Predictions of a model fitted to DFT for known or invented materials (not calculations).

ML-r2SCAN+rVV10 gives Cr(110) in contact with MoB2(01−12) (remark: this method failed a lab check) an interfacial work of separation of 4.06 J m⁻².
ML-r2SCAN meta-GGA gives Ti3Pt5 on InGaP2(001) an interfacial energy of 0.70 J m⁻².
ML-r2SCAN meta-GGA gives Mn9Co6Si3Ag2 (P3m1) an E_f of -0.21 eV atom⁻¹.
an ML model of a dielectric-dependent hybrid+SOC gives an Ag0.5Na0.5SbO3/Ag0.5K0.5TaO3 heterostructure on Y0.5Bi0.5ScO3(001) (remark: this method failed a lab check) a valence band offset ΔEv (positive if lower in the second layer) of 0.39 eV.
ML-r2SCAN meta-GGA gives the (100) surface of Mg3B (Pnma) a work function Φ of 3.56 eV.
ML-r2SCAN meta-GGA gives the (10-2) surface of SrCu2(SO3)2Cl2 (P21) (from the bulk band edges) an ionisation energy of 6.56 eV.
ML-RPBE gives the (21-31) surface plane of Al1 Na3 O7 Sb2 Sr2 (P-6, no. 174) a ΔE_H (RPBE) of -0.33 eV.
ML-r2SCAN+rVV10 gives LiSb5Te8 (F-43m) (remark: without LO-TO splitting) a top zone-centre optical mode of 226 cm-1.